Ca3In on amorphous HfO2
functional: ML-r2SCAN
remark: a learned potential made the glass; this method failed a lab check
WF_eff: 3.22 eV

film of AuRh on silica
functional: ML-r2SCAN
remark: a learned potential made the glass; this method failed a lab check
WF_eff: 4.84 eV

film of crystalline technetium mononitride on hafnium oxide
functional: ML-r2SCAN
remark: a learned potential made the glass; this method failed a lab check
WF_eff: 4.28 eV

film of BaNb on hafnium oxide
functional: ML-r2SCAN
remark: a learned potential made the glass; this method failed a lab check
WF_eff: 3.25 eV

crystalline Ta3Ni on amorphous HfO2
functional: ML-r2SCAN
remark: a learned potential made the glass; this method failed a lab check
WF_eff: 3.82 eV

film of crystalline MoYC2 on alumina, interfacial oxygen 2 nm⁻²
functional: ML-r2SCAN
remark: a learned potential made the glass; this method failed a lab check
WF_eff: 3.61 eV

ScIr on amorphous HfO2
functional: ML-r2SCAN
remark: a learned potential made the glass; this method failed a lab check
WF_eff: 3.65 eV

OsNb on amorphous ZrO2
functional: ML-r2SCAN
remark: a learned potential made the glass; this method failed a lab check
WF_eff: 4.03 eV

film of WZn on zirconia
functional: ML-r2SCAN
remark: a learned potential made the glass; this method failed a lab check
WF_eff: 3.95 eV

film of largely disordered Ca3Ir on alumina, interfacial oxygen 7 nm⁻²
functional: ML-r2SCAN
remark: a learned potential made the glass; this method failed a lab check
WF_eff: 3.21 eV

film of crystalline IrZr on alumina
functional: ML-r2SCAN
remark: a learned potential made the glass; this method failed a lab check
WF_eff: 3.84 eV

film of crystalline HfZrN2 on alumina, interfacial oxygen 2 nm⁻²
functional: ML-r2SCAN
remark: a learned potential made the glass; this method failed a lab check
WF_eff: 3.90 eV